Task: estimate the ML-r²SCAN with HSE06's shift result for amorphous Sb32Se55Te13 (remark: a learned potential made the glass; this method failed a lab check).
Answer: estimated Tauc gap 1.1 eV

Q: What does ML-r²SCAN with HSE06's shift give for amorphous Hf89Al11 oxynitride with 34% N (remark: a learned potential made the glass; this method failed a lab check)?
A: The estimated Tauc gap is 3.6 eV.

Task: estimate the ML-r²SCAN with HSE06's shift result for a-Al₀.₄₇Si₀.₃₆Sr₀.₁₇O₁.₅₉ (remark: a learned potential made the glass; this method failed a lab check).
Answer: estimated Tauc gap 6.1 eV

Task: estimate the ML-r²SCAN with HSE06's shift result for amorphous Sr48Mg30Hf22 oxide (remark: a learned potential made the glass; this method failed a lab check).
Answer: estimated Tauc gap 4.8 eV

Task: estimate the ML-r²SCAN with HSE06's shift result for amorphous Ge31Sb33Se16Te20 (remark: a learned potential made the glass; this method failed a lab check).
Answer: estimated Tauc gap 0.4 eV

Q: What does ML-r²SCAN with HSE06's shift give for amorphous In4Se74Te22 (remark: a learned potential made the glass; this method failed a lab check)?
A: The estimated Tauc gap is 1.0 eV.

Q: What does ML-r²SCAN with HSE06's shift give for amorphous Al60Ge15Y13B12 oxide (remark: a learned potential made the glass; this method failed a lab check)?
A: The estimated Tauc gap is 5.3 eV.

Task: estimate the ML-r²SCAN with HSE06's shift result for amorphous silicon magnesium calcium oxynitride (Si₀.₄₉Mg₀.₂₉Ca₀.₂₂O₀.₈₅₇N₀.₄₂₂) (remark: a learned potential made the glass; this method failed a lab check).
Answer: estimated Tauc gap 5.0 eV